Neural-network predictions for materials that may not exist:

ML-DFT-r2SCAN gives Al₅Y₃S₁₂ (Ia-3d) (at 300 K) a lattice thermal conductivity (kL) of 2.98 W/mK.
ML-r2SCAN+U predicts that SnLuO₃ (Pnma) (at 300 K) has a lattice thermal conductivity (kL) of 2.02 W/mK.
ML-r2SCAN+U gives GaCoCaO₄ (Imma) (at 300 K) a lattice thermal conductivity (kL) of 13.5 W/mK.
ML-r2SCAN+rVV10 gives Au₂BaGeSe₃S (P1) (at 300 K) a lattice thermal conductivity (kL) of 0.90 W/mK.
ML-DFT-r2SCAN predicts that Mg₂B₂O₅ (P2₁2₁2₁) (at 300 K) has a lattice thermal conductivity (kL) of 8.2 W/mK.
ML-r2SCAN+U gives Na2Mn(SO4)2 (P21/c) (at 300 K) a lattice thermal conductivity (kL) of 1.14 W/mK.
ML-DFT-r2SCAN gives RbPrS₂O₈ (P-6m2) (at 300 K) a lattice thermal conductivity (kL) of 1.14 W/mK.
ML-r2SCAN+rVV10 predicts that AuAsO (Pca2₁) (at 300 K) has a lattice thermal conductivity (kL) of 5.7 W/mK.
ML-DFT-r2SCAN gives Ba₆HoScB₆O₁₈ (R-3) (at 300 K) a lattice thermal conductivity (kL) of 1.87 W/mK.
ML-DFT-r2SCAN gives BeP₄ (P2₁/c) (at 300 K) a lattice thermal conductivity (kL) of 28.8 W/mK.
ML-DFT-r2SCAN predicts that TcPb₂O₄ (P4₂/mbc) (at 300 K) has a lattice thermal conductivity (kL) of 3.10 W/mK.
ML-DFT-r2SCAN gives YSiHBrF₃ (Cmcm) (at 300 K) a lattice thermal conductivity (kL) of 2.47 W/mK.
ML-r2SCAN+rVV10 gives CuLa₃GeS₇ (P-1) (at 300 K) a lattice thermal conductivity (kL) of 2.21 W/mK.
ML-DFT-r2SCAN gives Sr₄Ra₃O₇ (Immm) (at 300 K) a lattice thermal conductivity (kL) of 1.68 W/mK.
ML-DFT-r2SCAN predicts that Li2C2 (Cmce) (at 300 K) has a lattice thermal conductivity (kL) of 7.7 W/mK.
ML-r2SCAN+rVV10 gives MnKAs (P4/nmm) (at 300 K) a lattice thermal conductivity (kL) of 5.5 W/mK.
ML-r2SCAN+rVV10 gives Ca₂BaAsP (P4mm) (at 300 K) a lattice thermal conductivity (kL) of 3.08 W/mK.
ML-DFT-r2SCAN predicts that BiMgON (Pca2₁) (at 300 K) has a lattice thermal conductivity (kL) of 6.2 W/mK.
ML-DFT-r2SCAN predicts that ScNaTe₂O₈ (Cmmm) (at 300 K) has a lattice thermal conductivity (kL) of 12.5 W/mK.
ML-DFT-r2SCAN predicts that Mn₂SrS₄ (Fdd2) (at 300 K) has a lattice thermal conductivity (kL) of 2.28 W/mK.
ML-DFT-r2SCAN predicts that Hf2Pt2InSc (I-42d) (at 300 K) has a lattice thermal conductivity (kL) of 7.9 W/mK.
ML-r2SCAN+rVV10 predicts that CeLiKSe₃ (P2₁/m) (at 300 K) has a lattice thermal conductivity (kL) of 1.51 W/mK.
ML-r2SCAN+U gives ZnRb₂H₆ (Fm-3m) (at 300 K) a lattice thermal conductivity (kL) of 1.94 W/mK.
ML-r2SCAN+rVV10 gives SnAg₂BaSeS₃ (P1) (at 300 K) a lattice thermal conductivity (kL) of 0.64 W/mK.